Machine-learning estimates, not calculations

| compound | functional | remark | ideal work of separation (W_sep) [J m-2] |
|---|---|---|---|
| DyNiSb (100) on top of SnTe (100) | ML-r2SCAN+rVV10 | - | 1.54 |
| Pa-3 PdAs2(100) on Pm-3m SrMg(100) | ML-r2SCAN+rVV10 | - | 2.38 |
| Co2Al9 (001) on top of SrPd2 (100) | ML-r2SCAN+rVV10 | - | 3.43 |
| CuAu3 (111) on top of Sr3V2O8 (0001) | ML-r2SCAN+rVV10 | this method failed a lab check: work of separation | 0.61 |
| ZrPtGe (100) on top of Si (100) | ML-r2SCAN+rVV10 | this method failed a lab check: work of separation | 4.2 |
| Fm-3m Cu(100) on P63/mmc Co(10-11) | ML-r2SCAN+rVV10 | - | 3.62 |
| Fm-3m Ir(111) on Fd-3m Si(110) | ML-r2SCAN+rVV10 | this method failed a lab check: work of separation | 4.59 |
| VN (100) on top of YNiSb (100) | ML-r2SCAN+rVV10 | this method failed a lab check: work of separation | 1.82 |